Co5Ga4Zn in C2/m
functional: ML-r²SCAN
maximum spin moment within an atomic sphere: 1.05 μB

monoclinic MoPb$_{4}$O$_{6}$ in C2/c
functional: ML-r2SCAN+U
stiffness coefficient c$_{66}$: 17.9 GPa

tetragonal GaZnY$_{6}$ in P4/mmm
functional: ML-r²SCAN
plasmonic FOM (−Re ε/Im ε) at 633 nm: 0.29

rhombohedral Sc$_{8}$Ge$_{3}$AsTe$_{4}$ in R$\bar{3}$m
functional: ML-r²SCAN
solar-weighted absorptance of an optically thick sample: 58.1 %